Surrogate-model predictions for possibly hypothetical materials.

BiTi(AsO4)2 (P21/m) | ML-r2SCAN meta-GGA | bandgap pressure coefficient α_P -7 meV/GPa
Sr2Pd6SnSb (R-3m) | ML-r2SCAN meta-GGA | unscreened Drude plasma energy 3.16 eV